Within ML-r2SCAN+rVV10 with HSE06 band edges, 1L-PbI₂ contacted by VTe₂ (remark: this method failed a lab check) is found to have a φ_Bn of 0.61 eV.